A fitted model's guesses for real and hypothetical materials

| Crystal | Space group | Theory | ρ [g cm⁻³] |
|---|---|---|---|
| In₃SY₅ | P6₃/mcm | ML-r2SCAN | 5.67 |